Within ML-r²SCAN+rVV10, a (0 0 1) slab of Mn3Ga2O8 (C2/m) is found to have an ionization energy of 6.1 eV. A (21-30) slab of GaInO3 (P63cm) was studied in ML-r²SCAN, where its surface energy per unit area equals 1.1 J/m2. RaAg2GeS4 (I222) was studied in ML-r²SCAN, where its electronic dielectric permittivity εel (r2SCAN meta-GGA) equals 5.7. Magnesium diffusion via vacancies in ordered Mg3Mo0.5W0.5N4 (Pmc21) (ion charge: 2, path: the easiest) was studied in ML-r²SCAN on a learned potential's paths, where its E_mig equals 1.3 eV. Zr6Bi2IS3 (C2/m) was studied in ML-r²SCAN+rVV10, where its shear modulus G equals 41 GPa. Within ML-r²SCAN+D3, glassy Ga0.07Ge0.03Te0.9 (remark: a learned potential made the glass) is found to have a formation energy of 0.0 eV atom⁻¹. Within ML-r²SCAN+rVV10 with HSE06 band edges, an orthorhombic Pt3Ge2 (001) contact to monoclinic LaNbO4 (010) (remark: this method failed a lab check) is found to have a Schottky barrier Φn of 1.2 eV. Within ML-r²SCAN, Y4Ti3C2S2O4 (Imm2) (remark: without LO-TO splitting) is found to have a highest Γ-point phonon frequency of 702 cm^-1.